Estimates for ideal, clean interfaces

| Compound | Theory | Remark | Result |
|---|---|---|---|
| P63/mmc Tl(10-11) on P63/mmc YSF(0001) | ML-r2SCAN+rVV10 | this method failed a lab check: work of separation | work of interfacial separation 0.42 J m⁻² |
| Fd-3m NdMg2(110) on I4/m Nb5Te4(100) | ML-r2SCAN+rVV10 | - | work of interfacial separation 1.18 J m⁻² |
| Ba4Sb2O(001) [I4/mmm]/KF(100) [Fm-3m] interface | ML-r2SCAN+rVV10 | - | work of interfacial separation 0.39 J m⁻² |
| Fm-3m TaN(100) on Pm-3n Cr3Si(100) | ML-r2SCAN+rVV10 | - | work of interfacial separation 4.35 J m⁻² |
| Pt2Ge3(100) [Pnma]/Ni3Se2(01-12) [R32] interface | ML-r2SCAN+rVV10 | - | work of interfacial separation 1.66 J m⁻² |
| Au(100) [Fm-3m]/Cs(100) [Im-3m] interface | ML-r2SCAN+rVV10 | - | work of interfacial separation 1.29 J m⁻² |
| Nb5N6(0001) [P63/mcm]/ZrRu(110) [Pm-3m] interface | ML-r2SCAN+rVV10 | - | work of interfacial separation 2.85 J m⁻² |
| In(101)/NaTaO3(010) (orthorhombic perovskite type) interface | ML-r2SCAN+rVV10 | this method failed a lab check: a work of adhesion's change between two substrates | work of separation (WoS) 0.51 J m⁻² |
| Ir3Si4(100) [Pnma]/Ti8Se3(001) [C2/m] interface | ML-r2SCAN+rVV10 | - | work of interfacial separation 3.25 J m⁻² |
| C2/m Ni3Sn4(100) on P63/mmc Ti2AlC(0001) | ML-r2SCAN+rVV10 | - | work of interfacial separation 3.83 J m⁻² |
| P-3m1 Sb2Te(0001) on P4/mmm NbIr(100) | ML-r2SCAN+rVV10 | - | work of interfacial separation 2.38 J m⁻² |
| LuIr2(100) [Fd-3m]/SbI3(10-11) [R-3] interface | ML-r2SCAN+rVV10 | this method failed a lab check: work of separation | work of interfacial separation 1.72 J m⁻² |